Estimates for ideal, clean interfaces

1. Fd-3m ScNi2(100) on I4/mmm Na4OI2(001): ML-r2SCAN+rVV10 (remark: this method failed a lab check: work of separation) ideal work of separation 0.63 J/m2
2. Fm-3m Pt(100) on I4/mcm Fe2B(001): ML-r2SCAN+rVV10 ideal work of separation 5.15 J/m2